Estimates for ideal, clean interfaces

ML-predicted r²SCAN+rVV10 run on Pm-3m BaNbO3(111) on P6/mmm YCo5(0001) finished: ideal work of separation (W_sep) = 3.3 J/m^2
ML-predicted r²SCAN+rVV10 run on Al(111) deposited on TiSb₂(112) finished: ideal work of separation (W_sep) = 1.6 J/m^2